| formula | symmetry | case | method | solution enthalpy referenced to the pure solute element [eV] |
|---|---|---|---|---|
| Ti | P6/mmm | dilute Mg solute | ML-r2SCAN | 0.72 |
| Hf | #194 | isolated Mo solute atom | ML-r2SCAN | 1.16 |
| Pd | - | isolated W solute atom | ML-r2SCAN | -0.84 |
| Au | - | isolated Cr solute atom | ML-r2SCAN | -0.25 |
| Al | Fm-3m | dilute Ba solute | ML-r2SCAN | 3.25 |
| Bi | R-3m | dilute Fe solute | ML-r2SCAN+rVV10 | 2.13 |
| Rh | - | isolated Cu solute atom | ML-r2SCAN | 0.30 |
| Zr | #229 | isolated W solute atom | ML-r2SCAN | 1.18 |
| Sn | #141 | isolated W solute atom | ML-r2SCAN | 3.08 |
| Pt | - | isolated Ga solute atom | ML-r2SCAN | -1.84 |
| Mn | P4132 | dilute Cu solute | ML-r2SCAN | 0.01 |
| Ni | - | isolated Ru solute atom | ML-r2SCAN | 0.54 |
| Ru | #194 | isolated Cu solute atom | ML-r2SCAN | 0.90 |
| W | #223 | isolated Co solute atom | ML-r2SCAN | 0.76 |
| bcc Cr | - | isolated Ru solute atom | ML-r2SCAN | 0.41 |